{"formula": "Hf3Sn2O10", "sg": "Pca21", "xc": "ML-HSEsol", "predicted E_gap [eV]": 4.5}
{"formula": "monoclinic RbRaB₁₂As₃", "sg": "Cm", "xc": "ML-r²SCAN", "electron effective mass [m₀]": 0.4}
{"formula": "rhombohedral TiZr₄C₅", "sg": "R-3m", "xc": "ML-r²SCAN", "bulk modulus [GPa]": 235}
{"formula": "monoclinic Bi₃TiTaO₉", "sg": "P2₁", "xc": "ML-r²SCAN", "hole eff. mass [m₀]": 4}
{"formula": "orthorhombic LiCN", "sg": "Pnma", "case": "(013) surface", "xc": "ML-r²SCAN", "surface energy σ [J m-2]": 0.2}
{"formula": "Cu4Ir4Pd3PtRh12", "sg": "P4/mmm", "xc": "ML-r²SCAN", "plasma energy ħω_p [eV]": 4.9}
{"formula": "a-Si₀.₅₁Mg₀.₂₇La₀.₂₂O₀.₈₄₄N₀.₅₁₇", "xc": "ML-r²SCAN", "remark": "a learned potential made the glass", "formation energy per atom [eV atom⁻¹]": -2.4}
{"formula": "triclinic Y₆Bi₁₇WO₃₆", "sg": "P1", "case": "neutral vacant yttrium site, Y-rich chemical potentials", "xc": "ML-r²SCAN", "formation energy E_f [eV]": 6.2}